Neither calculated nor measured, every value below is a machine-learned model's estimate of what the named method would find. Some random noise has been added.

The ML-HSE06 data give the binding energy (neutral pair relative to its separate neutral parts, positive if bound) for SiGe (F-43m) containing one W atom in an interstitial position and a single As atom replacing Ge as nearest neighbours as 0.05 eV.
The short answer is that the ML-HSE06 pair stabilization energy (energy saved by combining two neutral defects into a neutral complex) for an interstitial Mn atom as a nearest neighbour of a single F atom replacing Ge in Ge is 2.53 eV.
The ML-HSE06 result for the pairwise binding energy of a single Ta atom replacing Ge with the Nb interstitial as its nearest neighbour in SiGe (remark: all defects neutral) is 1.5 eV.
We consider substitutional Ti on the Ge site as a nearest neighbour of O at an interstitial site in Ge (remark: all defects neutral), for which the ML-HSE06 defect-defect binding energy is 1.9 eV.
